{"compound": "film of RuSb on diamond(110)", "method": "ML-DFT-r2SCAN", "interface energy [J m-2]": 4.11}